Be<sub>5</sub>P<sub>3</sub> [P6<sub>3</sub>/mcm, No. 193] was studied in ML-DFT (r2SCAN), where its volume per atom equals 13 A^3/atom.
Within ML-r²SCAN+rVV10, Ba<sub>4</sub>OS<sub>3</sub> [Pmm2, No. 25] is found to have a predicted dE_g^dir/d ln V of 2.2 eV.
Ag5AuF6 [C2/m] was studied in ML-r²SCAN + spin-orbit coupling, where its magnitude of the conduction-band spin splitting equals 0 meV.
SrRhTcO<sub>6</sub> [P312, No. 149] was studied in ML-DFT (r2SCAN), where its vibrational contribution to the free energy at 600 K equals -50 meV/atom.
Within ML-r²SCAN+rVV10, SnSc6NiI12 [R-3] is found to have an energy separation between the two lowest conduction bands of 0.1 eV.
Within ML-r²SCAN, of the electrons alone, at long wavelengths, Be2SiS4 [I-4] is found to have a birefringence Δn of 0.01.
zirconium tungstate [C2/m, No. 12] was studied in ML-r²SCAN+rVV10, where its predicted dE_g^dir/d ln V equals 0.4 eV.
Within ML-DFT (r2SCAN), SrMoRa<sub>2</sub>O<sub>8</sub> [P-3m1, No. 164] is found to have a density-of-states mass of conduction electrons of 4 m_e.
Within ML-DFT (r2SCAN), MnPtAl<sub>2</sub> [P4/mmm, No. 123] is found to have a Poisson ratio (ν) of 0.29.
Within ML-r²SCAN+rVV10, Si<sub>3</sub>Sn<sub>16</sub>BiTe<sub>4</sub> [Pmmm, No. 47] is found to have a resistivity–mean free path product (ρλ) of 38 ×10⁻¹⁶ Ω m².
NiGa<sub>2</sub> [P4/mmm, No. 123] was studied in ML-DFT (r2SCAN), where its solar-weighted absorptance of an optically thick sample equals 35 %.
Pd2GaCr3Se8 [P21/m] was studied in ML-DFT (r2SCAN), where its largest sphere-integrated spin magnetic moment equals 2.9 μ_B.
Ni<sub>2</sub>MnSiO<sub>6</sub> [R3, No. 146] was studied in ML-r²SCAN+U shifted to the HSE06 gap, where its long-wavelength refractive index equals 2.4.
The point defect Nd<sub>Cd</sub> in Ag<sub>2</sub>CdCSeS<sub>3</sub> [Cm, No. 8] was studied in ML-r²SCAN+rVV10 with HSE06 band edges (remark: further charges may be stable; 4f levels left out), where its (0/+) defect level below the bottom of the conduction band equals 0.2 eV.
Mg<sub>3</sub>Ir<sub>2</sub>Rh<sub>3</sub> [Cmcm, No. 63] was studied in ML-DFT (r2SCAN), where its intensity reflection coefficient at 550 nm equals 64 %.
Within ML-DFT (r2SCAN), V2ZnSi4Pd8PtRh [P-1] is found to have a density of states at the Fermi energy of 0.39 per eV per atom.
Within ML-DFT (r2SCAN), Mo<sub>3</sub>Te<sub>2</sub>O<sub>15</sub> [Cc, No. 9] (T = 300 K) is found to have a lattice thermal conductivity along the c axis of 4 W/m·K.
Within ML-DFT (r2SCAN), Ca<sub>3</sub>Gd<sub>4</sub>O<sub>9</sub> [R3, No. 146] is found to have a C<sub>33</sub> of 189 GPa.
Li<sub>3</sub>SnH<sub>7</sub> [Cm, No. 8] was studied in ML-hybrid DFT (HSE06), where its predicted band gap in the presence of spin-orbit coupling equals 4.0 eV.
Within ML-r²SCAN+U, Tl<sub>2</sub>Fe<sub>2</sub>O<sub>7</sub> [C2, No. 5] is found to have an inverse volume compressibility of 112 GPa.
C2 Ni5Ge3(100) on Fm-3m KCl(100) was studied in ML-r²SCAN+rVV10, where its minimum interfacial distance equals 2.4 Å.
Within ML-r²SCAN + spin-orbit coupling, Ba2NCl2 [C2/m] is found to have a spin splitting of the valence band of 0.0 meV.
Within ML-DFT (r2SCAN), GaV<sub>2</sub>Se<sub>4</sub> [C2/m, No. 12] is found to have a magnetic transition temperature (MFA) of 627 K.
Within ML-DFT (r2SCAN), In<sub>2</sub>Ga<sub>14</sub>Fe<sub>7</sub>Cu [P2<sub>1</sub>/c, No. 14] is found to have an intensity reflection coefficient at 550 nm of 56 %.
Ca<sub>16</sub>CdAg<sub>7</sub> [P-1, No. 2] was studied in ML-DFT (r2SCAN), where its volume-specific absorption cross-section σ<sub>abs</sub>/V of a small sphere in H₂O (400–700 nm) equals 56 μm²/μm³.
Y<sub>2</sub>AlFe<sub>4</sub>B<sub>2</sub> [P4/mmm, No. 123] was studied in ML-DFT (r2SCAN), where its energy of the lowest plasmon mode equals 16 eV.
Within ML-DFT (r2SCAN), La<sub>8</sub>Ni<sub>2</sub>Co [C2/m, No. 12] is found to have a plasmonic figure of merit −ε′/ε″ at 633 nm of 0.3.
Within ML-DFT (r2SCAN), Mg<sub>2</sub>NiGe<sub>2</sub> [C2/m, No. 12] is found to have an interband contribution to ε<sub>2</sub> at 5 eV of 7.8.
Sr4CaAu2O8 [I4/mmm] was studied in ML-DFT (r2SCAN), where its high-frequency polarizability α<sub>∞</sub> equals 28 Å³ per formula unit.
Nd<sub>4</sub>SbTe<sub>3</sub> [Cmmm, No. 65] was studied in ML-r²SCAN+rVV10, where its inverse volume compressibility equals 63 GPa.
VSn<sub>9</sub>Al<sub>2</sub> [C2, No. 5] was studied in ML-DFT (r2SCAN), where its ρ<sub>calc</sub> equals 5.8 g cm⁻³.
Within ML-r²SCAN+U and HSE06, PmDyNiWO<sub>6</sub> [P2<sub>1</sub>, No. 4] is found to have a C<sub>11</sub> of 276 GPa.